Surrogate-model predictions

{"formula": "wurtzite GaN", "sg": "P63mc", "case": "Fe at an interstitial site as a nearest neighbour of Mg occupying one Ga site", "xc": "surrogate HSE06", "remark": "shallow levels aren't counted", "+2/+1 level relative to the VBM [eV]": 0.76}
{"formula": "wurtzite ZnO", "sg": "P63mc", "case": "Fe on Zn's site next to Li on Zn's site", "xc": "ML-HSE06", "binding energy (positive if they attract) (Fe_Zn(0) + Li_Zn(-1) → Fe_Zn–Li_Zn(-1)) [eV]": 0.04}